AcCoGa4 (P-62m), paired Ga-on-Co and Co-on-Ga antisites, charge: 0 by ML-r2SCAN => energy to exchange two nearby atoms 0.97 eV